Learned estimates of DFT results for known or invented materials (not calculations).

1. amorphous In69Sn12Ga10Zn9 oxide: ML-r²SCAN+rVV10 (remark: a learned potential made the glass) E 111 GPa